Properties predicted by machine learning for materials that may not exist:

When the GeLi₆Mg₂S₆(011̄2) surface [R3̄] (from the bulk band edges) is calculated with ML-r²SCAN, the ionization potential is 4.88 eV.
We ran ML-HSE on the InO₅SScTeZn(1 0 1̄) surface [P2₁] (from the bulk band edges) and found that its ionization potential is 6.05 eV.
When the calcium tartrate(0 0 1) surface [C2/c] (from the bulk band edges) is calculated with ML-HSE, the ionization potential is 7.63 eV.
We ran ML-HSE on the ordered Mg₂.₅Zn₀.₅Sb₂(1 2 1) surface [I2₁2₁2₁] (from the bulk band edges) and found that its ionization potential is 4.74 eV.
When the (21-1) surface of Y2MoO6 [C2] (from the bulk band edges) is calculated with ML-HSE, the ionization potential is 7.57 eV.
We ran ML-r2SCAN+rVV10 on the S₂₅Si₉Y₆(0 1 1̄) surface [P1̄] (from the bulk band edges) and found that its ionization potential is 5.64 eV.
When the AgCaS₃Y(1 1 1) surface [C2/m] (from the bulk band edges) is calculated with ML-HSE, the ionization potential is 4.99 eV.
When the copper aluminum oxide(011̄5) surface [R3̄m] (from the bulk band edges) is calculated with ML-HSE, the ionization potential is 5.36 eV.